Surrogate-model predictions

[ML-estimated r2SCAN+rVV10] Pm3̄m trinickel silicide (110) grown on P3̄1c Ti₆O(101̄0): separation work = 5.51 J/m2
[ML-estimated r2SCAN+rVV10] Fm3̄m copper(110) grown on P6̄m2 zirconium monotelluride (101̄1): separation work = 2.43 J/m2
[ML-estimated r2SCAN+rVV10] P6̄m2 gallium selenide (0001) grown on Cmcm BaPdS₂(010): separation work = 0.35 J/m2
[ML-estimated r2SCAN+rVV10] Cmc2₁ aluminum tetraoxycarbide (010) grown on Imma zinc orthostannate (010) [spinel (110)]: separation work = 2.02 J/m2
[ML-estimated r2SCAN+rVV10] Pm3̄n V₃Ge(100) grown on Pm3̄m HfRu(100): separation work = 5.39 J/m2
[ML-estimated r2SCAN+rVV10] P6₃/mmc titanium(101̄0) grown on C2/m gallium oxide (100) (remark: this method failed a lab check: work of separation): separation work = 2.27 J/m2
[ML-estimated r2SCAN+rVV10] Pm3̄n trichromium silicide (100) grown on P3₁21 tellurium(101̄0) (remark: this method failed a lab check: work of separation): separation work = 2.48 J/m2
[ML-estimated r2SCAN+rVV10] P6₃/mmc indium monoselenide (0001) grown on P6₃/mmc InGaO₃(101̄0): separation work = 0.31 J/m2
[ML-estimated r2SCAN+rVV10] R3̄m RbTmO₂(0001) grown on Fd3̄m silicon(111): separation work = 0.5 J/m2
[ML-estimated r2SCAN+rVV10] P6₃/mmc beryllium(101̄1) grown on Fd3̄m germanium(110) (remark: this method failed a lab check: work of separation): separation work = 2.04 J/m2
[ML-estimated r2SCAN+rVV10] Pmmn ruthenium diboride (100) grown on Fd3̄m germanium(111) (remark: this method failed a lab check: work of separation): separation work = 2.22 J/m2
[ML-estimated r2SCAN+rVV10] I4̄2d copper indium diselenide (110) grown on P4/nmm lanthanum fluorosulfide (001): separation work = 0.67 J/m2
[ML-estimated r2SCAN+rVV10] I4/mcm rubidium azide (112) grown on Pa3̄ platinum diarsenide (110): separation work = 0.62 J/m2
[ML-estimated r2SCAN+rVV10] P6₃/mmc scandium oxysulfide (0001) grown on R3̄m MgB₉N(0001): separation work = 1.2 J/m2
[ML-estimated r2SCAN+rVV10] P2₁/c lanthanum tantalate (100) grown on Fm3̄m lithium sulfide (110): separation work = 1.38 J/m2
[ML-estimated r2SCAN+rVV10] Imm2 Cu2SnTe3(101) on Fm-3m Al(111): separation work = 1.11 J/m2
[ML-estimated r2SCAN+rVV10] Fm3̄m rhodium(111) grown on P6₃/mmc ruthenium(101̄0): separation work = 5.34 J/m2
[ML-estimated r2SCAN+rVV10] Fm3̄m gold(110) grown on Pnma dinickel germanide (100): separation work = 2.32 J/m2
[ML-estimated r2SCAN+rVV10] Pm-3m TbMg(111) on R-3 La4Ti3O12(01-12) (remark: this method failed a lab check: work of separation): separation work = 2.04 J/m2
[ML-estimated r2SCAN+rVV10] P6₃/mmc lithium peroxide (0001) grown on P6₃/mmc scandium oxysulfide (0001): separation work = 0.79 J/m2
[ML-estimated r2SCAN+rVV10] P4/mbm yttrium tetraboride (001) grown on Fd3̄m bismuth ruthenate (100): separation work = 4.33 J/m2
[ML-estimated r2SCAN+rVV10] P6222 TaGe2(10-10) on Pnnm Pd2B(110): separation work = 3.02 J/m2
[ML-estimated r2SCAN+rVV10] Pm3̄m LaCd(100) grown on Fm3̄m titanium carbide (100): separation work = 2.25 J/m2
[ML-estimated r2SCAN+rVV10] P63/mmc NiAs(10-10) on Pnma Ca2Ge(100) (remark: this method failed a lab check: work of separation): separation work = 1.68 J/m2